Machine-learning estimates for materials that may not exist

According to ML-r2SCAN, rhombohedral Pt2CsS3 (#166) has a m_e* of 0.56 mₑ.